Surrogate-model predictions

| formula | method | remark | work of separation W_sep [J/m2] |
|---|---|---|---|
| TaN(10-11) (P-62m)/SrGd2O4(001) (Pnma) | ML-predicted r2SCAN+rVV10 | this method failed a lab check: work of separation | 2.11 |
| Au(111) (Fm-3m)/CdSe(11-20) (P63mc) | ML-predicted r2SCAN+rVV10 | this method failed a lab check: work of separation | 0.79 |
| V2C(010) (Pbcn)/MgSb2O6(101) (P42/mnm) | ML-predicted r2SCAN+rVV10 | this method failed a lab check: work of separation | 3.92 |
| P63/mmc Co(10-10) on Pnnm Bi2O2S(110) | ML-predicted r2SCAN+rVV10 | this method failed a lab check: work of separation | 1.6 |
| ZrGe2(010) (Cmcm)/RuP2(101) (Pnnm) | ML-predicted r2SCAN+rVV10 | this method failed a lab check: work of separation | 3.2 |
| MgB2(10-10) (P6/mmm)/ZrW2(111) (Fd-3m) | ML-predicted r2SCAN+rVV10 | - | 5.82 |
| LaSe(100) (Fm-3m)/SrZrN2(10-14) (R-3m) | ML-predicted r2SCAN+rVV10 | this method failed a lab check: work of separation | 0.75 |
| Mo3B2(201) (P4/mbm)/TaN(10-10) (P-6m2) | ML-predicted r2SCAN+rVV10 | - | 2.75 |
| Cr3Si(100) (Pm-3n)/SrAgP(10-14) (P63/mmc) | ML-predicted r2SCAN+rVV10 | this method failed a lab check: work of separation | 1.94 |
| Cr3C2(001) (Pnma)/MoP(0001) (P-6m2) | ML-predicted r2SCAN+rVV10 | - | 5.46 |
| LaRh(010) (Cmcm)/Zr3Te(100) (I-4) | ML-predicted r2SCAN+rVV10 | - | 2.05 |
| TaSi2(10-10) (P6422)/TaO2(100) (P42/mnm) | ML-predicted r2SCAN+rVV10 | - | 1.96 |
| Pt(100) (Fm-3m)/Fe2B(001) (I4/mcm) | ML-predicted r2SCAN+rVV10 | - | 5.15 |
| P63/mmc Hf2S(0001) on Pm-3m BaSnO3(110) | ML-predicted r2SCAN+rVV10 | this method failed a lab check: work of separation | 4.49 |
| Fm-3m GeTe(100) on Cmce LaOS(201) | ML-predicted r2SCAN+rVV10 | - | 0.84 |
| Fm-3m Co(111) on Fm-3m VN(100) | ML-predicted r2SCAN+rVV10 | - | 2.88 |
| Ca(001)/RhSi(110) | ML-predicted r2SCAN+rVV10 | this method has passed no lab check, and failed one on pairs that react | 2.34 |
| Be(0001)/W-terminated WC(0001) | ML-predicted r2SCAN+rVV10 | this method has passed no lab check, and failed one on pairs that react | 4.58 |
| SnO(001) (P4/nmm)/LaFeO3(100) (Pnma) | ML-predicted r2SCAN+rVV10 | - | 0.48 |
| Mg(10-10) (P63/mmc)/TaRu(101) (P4/mmm) | ML-predicted r2SCAN+rVV10 | - | 2.81 |
| Co2B(211) (I4/mcm)/Li(100) (Im-3m) | ML-predicted r2SCAN+rVV10 | - | 2.57 |
| P-6m2 LiPd(10-10) on P6/mmm CoSn(10-10) | ML-predicted r2SCAN+rVV10 | - | 2.95 |
| P6/mmm BaAg5(10-10) on Fm-3m CsF(100) | ML-predicted r2SCAN+rVV10 | this method failed a lab check: work of separation | 0.41 |
| MoS2(0001) (P63/mmc)/InAs(111)A (F-43m) | ML-predicted r2SCAN+rVV10 | - | 0.3 |